Estimated by a model fitted to DFT

CuZn(110) on NiGe(111) (MnP structure) by estimated r2SCAN+rVV10 (remark: this method has passed no lab check, and failed one on pairs that react) -> work of separation 2.3 J/m²
interface between Na(110) and VN(110) (rock salt structure) by estimated r2SCAN+rVV10 (remark: this method has passed no lab check, and failed one on pairs that react) -> work of separation 1.51 J/m²
interface between Zr(0001) and YPO$_4$(100) (zircon structure) by estimated r2SCAN+rVV10 (remark: this method failed a lab check: a work of adhesion's change between two substrates) -> work of separation 1.46 J/m²
cubic Ir(111) deposited on trigonal Er$_2$O$_2$Se(0001) by estimated r2SCAN+rVV10 (remark: this method failed a lab check: work of separation) -> work of separation 1.56 J/m²
interface between Zn(0001) and Y-terminated YB$_2$(0001) (aluminium diboride structure) by estimated r2SCAN+rVV10 (remark: this method has passed no lab check, and failed one on pairs that react) -> work of separation 1.98 J/m²
H-phase Ti$_2$AlN(10-10) deposited on orthorhombic MoP$_2$(010) by estimated r2SCAN+rVV10 -> work of separation 1.85 J/m²
P63/mmc Mo2GaC(0001) on Pm-3m ThRh3(100) by estimated r2SCAN+rVV10 -> work of separation 5.35 J/m²
orthorhombic Ni$_2$Si(001) deposited on face-centered cubic Pd(100) by estimated r2SCAN+rVV10 -> work of separation 4.3 J/m²
orthorhombic Cs$_2$P$_3$(100) deposited on ferroelectric orthorhombic HfO$_2$(110) by estimated r2SCAN+rVV10 -> work of separation 0.74 J/m²
hexagonal TiB$_2$(10-12) deposited on tetragonal Y$_2$BiO$_2$(001) by estimated r2SCAN+rVV10 -> work of separation 2.71 J/m²
fcc Cu(111) deposited on fluorite-type PtIn$_2$(111) by estimated r2SCAN+rVV10 -> work of separation 2.03 J/m²
C2/m Gd3BiO3(100) on Pnnm InS(100) by estimated r2SCAN+rVV10 -> work of separation 1.25 J/m²